Machine-learning estimates, not calculations

ML-predicted HSE run on MgO (Fm-3m), interstitial Co next to interstitial Fe finished: binding energy E_b for Fermi energy at the valence band edge (positive means attraction) = -2.54 eV